Surrogate-model predictions (not simulated directly).

an ML model of a dielectric-dependent hybrid+SOC run on interface of SrSnO3 with SrZr0.5Sn0.5O3 (substrate: LaInO3(001)) (remark: this method failed a lab check) finished: conduction band discontinuity ΔE_c (positive if higher in the second layer) = 2.61 eV
an ML model of a dielectric-dependent hybrid+SOC run on interface of β-(Al0.375Ga0.625)2O3 with β-AlIn0.5Ga0.5O3 (substrate: β-Ga2O3(010)) (remark: this method failed a lab check) finished: conduction band discontinuity ΔE_c (positive if higher in the second layer) = -0.74 eV
an ML model of a dielectric-dependent hybrid+SOC run on interface of β-(Al0.375Ga0.625)2O3 with β-Al1.25In0.25Ga0.5O3 (substrate: β-Al1.5Ga0.5O3(010)) (remark: this method failed a lab check) finished: conduction band discontinuity ΔE_c (positive if higher in the second layer) = -0.12 eV
an ML model of a dielectric-dependent hybrid+SOC run on β-AlIn0.5Ga0.5O3/β-Al1.5Ga0.5O3 on β-Al0.5Ga1.5O3(010) (remark: this method failed a lab check) finished: conduction band discontinuity ΔE_c (positive if higher in the second layer) = 1.56 eV
an ML model of a dielectric-dependent hybrid+SOC run on interface of NaNb0.75Sb0.25O3 with KTaO3 (substrate: Ba0.5Pb0.5SnO3(001)) (remark: this method failed a lab check) finished: conduction band discontinuity ΔE_c (positive if higher in the second layer) = 0.38 eV
an ML model of a dielectric-dependent hybrid+SOC run on interface of LaLuO3 with YInO3 (substrate: KTaO3(001)) (remark: this method failed a lab check) finished: conduction band discontinuity ΔE_c (positive if higher in the second layer) = -2.08 eV
an ML model of a dielectric-dependent hybrid+SOC run on interface of LaScO3 with SrSnO3 (substrate: NdGaO3(001)) (remark: this method failed a lab check) finished: conduction band discontinuity ΔE_c (positive if higher in the second layer) = -2.28 eV
an ML model of a dielectric-dependent hybrid+SOC run on interface of β-Al1.25In0.25Ga0.5O3 with β-(Al0.375Ga0.625)2O3 (substrate: β-Al1.5In0.5O3(001)) (remark: this method failed a lab check) finished: conduction band discontinuity ΔE_c (positive if higher in the second layer) = -0.02 eV
an ML model of a dielectric-dependent hybrid+SOC run on BaTiO3/NaSbO3 on BaTiO3(001) (remark: this method failed a lab check) finished: conduction band discontinuity ΔE_c (positive if higher in the second layer) = -1.20 eV
an ML model of a dielectric-dependent hybrid+SOC run on LaGaO3/Ba0.5Sr0.5TiO3 on SrTiO3(001) (remark: this method failed a lab check) finished: conduction band discontinuity ΔE_c (positive if higher in the second layer) = -2.11 eV
an ML model of a dielectric-dependent hybrid+SOC run on Ba0.5Pb0.5ZrO3/Ba0.5Sr0.5Hf0.75Sn0.25O3 on Ba0.5Pb0.5Zr0.5Sn0.5O3(001) (remark: this method failed a lab check) finished: conduction band discontinuity ΔE_c (positive if higher in the second layer) = 1.05 eV
an ML model of a dielectric-dependent hybrid+SOC run on interface of BaSnO3 with PbZr0.25Ge0.75O3 (substrate: NdScO3(001)) (remark: this method failed a lab check) finished: conduction band discontinuity ΔE_c (positive if higher in the second layer) = 0.78 eV
an ML model of a dielectric-dependent hybrid+SOC run on interface of K0.5Na0.5Ta0.25Nb0.75O3 with KTaO3 (substrate: PbZrO3(001)) (remark: this method failed a lab check) finished: conduction band discontinuity ΔE_c (positive if higher in the second layer) = 0.42 eV
an ML model of a dielectric-dependent hybrid+SOC run on β-Al1.25Ga0.75O3/β-Al1.5In0.25Ga0.25O3 on β-Al0.5Ga1.5O3(010) (remark: this method failed a lab check) finished: conduction band discontinuity ΔE_c (positive if higher in the second layer) = -0.38 eV
an ML model of a dielectric-dependent hybrid+SOC run on CaTiO3/Sr0.5Pb0.5Hf0.75Ti0.25O3 on BaTiO3(001) (remark: this method failed a lab check) finished: conduction band discontinuity ΔE_c (positive if higher in the second layer) = 0.63 eV
an ML model of a dielectric-dependent hybrid+SOC run on interface of KNbO3 with SrHfO3 (substrate: Ba0.5Sr0.5ZrO3(001)) (remark: this method failed a lab check) finished: conduction band discontinuity ΔE_c (positive if higher in the second layer) = 2.98 eV
an ML model of a dielectric-dependent hybrid+SOC run on interface of Ba0.5Sr0.5Hf0.25Ti0.75O3 with AgNbO3 (substrate: SrSnO3(001)) (remark: this method failed a lab check) finished: conduction band discontinuity ΔE_c (positive if higher in the second layer) = -0.56 eV
an ML model of a dielectric-dependent hybrid+SOC run on interface of β-(Al0.25Ga0.75)2O3 with β-(Al0.75In0.25)2O3 (substrate: β-Al0.25Ga1.75O3(010)) (remark: this method failed a lab check) finished: conduction band discontinuity ΔE_c (positive if higher in the second layer) = 0.29 eV
an ML model of a dielectric-dependent hybrid+SOC run on La0.5Y0.5ScO3/Sr0.5Pb0.5HfO3 on SrTiO3(001) (remark: this method failed a lab check) finished: conduction band discontinuity ΔE_c (positive if higher in the second layer) = -1.78 eV
an ML model of a dielectric-dependent hybrid+SOC run on interface of LaGa0.75Sc0.25O3 with PbTiO3 (substrate: PbHfO3(001)) (remark: this method failed a lab check) finished: conduction band discontinuity ΔE_c (positive if higher in the second layer) = -2.70 eV
an ML model of a dielectric-dependent hybrid+SOC run on interface of BaTiO3 with LaScO3 (substrate: SrHf0.75Sn0.25O3(001)) (remark: this method failed a lab check) finished: conduction band discontinuity ΔE_c (positive if higher in the second layer) = 2.75 eV
an ML model of a dielectric-dependent hybrid+SOC run on BaHf0.5Ge0.5O3/AgSbO3 on YGaO3(001) (remark: this method failed a lab check) finished: conduction band discontinuity ΔE_c (positive if higher in the second layer) = -4.04 eV
an ML model of a dielectric-dependent hybrid+SOC run on NaTaO3/Ba0.5Pb0.5TiO3 on K0.5Na0.5TaO3(001) (remark: this method failed a lab check) finished: conduction band discontinuity ΔE_c (positive if higher in the second layer) = -0.56 eV
an ML model of a dielectric-dependent hybrid+SOC run on interface of PbHfO3 with BaHf0.25Sn0.75O3 (substrate: AgNbO3(001)) (remark: this method failed a lab check) finished: conduction band discontinuity ΔE_c (positive if higher in the second layer) = 0.38 eV
an ML model of a dielectric-dependent hybrid+SOC run on PbHf0.5Ti0.5O3/Ba0.5Sr0.5TiO3 on BaHf0.5Sn0.5O3(001) (remark: this method failed a lab check) finished: conduction band discontinuity ΔE_c (positive if higher in the second layer) = -0.63 eV
an ML model of a dielectric-dependent hybrid+SOC run on interface of YLuO3 with K0.5Na0.5NbO3 (substrate: NaTa0.5Sb0.5O3(001)) (remark: this method failed a lab check) finished: conduction band discontinuity ΔE_c (positive if higher in the second layer) = -3.73 eV
an ML model of a dielectric-dependent hybrid+SOC run on interface of PbHfO3 with CaHfO3 (substrate: SrTiO3(001)) (remark: this method failed a lab check) finished: conduction band discontinuity ΔE_c (positive if higher in the second layer) = 2.51 eV
an ML model of a dielectric-dependent hybrid+SOC run on interface of SrZrO3 with KTa0.5Nb0.5O3 (substrate: SrTiO3(001)) (remark: this method failed a lab check) finished: conduction band discontinuity ΔE_c (positive if higher in the second layer) = -2.33 eV
an ML model of a dielectric-dependent hybrid+SOC run on β-Al1.25Ga0.75O3/β-Al0.5Ga1.5O3 on β-Al1.5In0.5O3(010) (remark: this method failed a lab check) finished: conduction band discontinuity ΔE_c (positive if higher in the second layer) = -0.82 eV
an ML model of a dielectric-dependent hybrid+SOC run on interface of Sr0.5Ca0.5Hf0.75Sn0.25O3 with KNbO3 (substrate: SrZrO3(001)) (remark: this method failed a lab check) finished: conduction band discontinuity ΔE_c (positive if higher in the second layer) = -3.07 eV
an ML model of a dielectric-dependent hybrid+SOC run on PbHfO3/SrTiO3 on SrTiO3(001) (remark: this method failed a lab check) finished: conduction band discontinuity ΔE_c (positive if higher in the second layer) = -0.28 eV
an ML model of a dielectric-dependent hybrid+SOC run on β-Al0.75In0.25GaO3/β-Al0.5In0.5GaO3 on β-Al0.75Ga1.25O3(010) (remark: this method failed a lab check) finished: conduction band discontinuity ΔE_c (positive if higher in the second layer) = -0.68 eV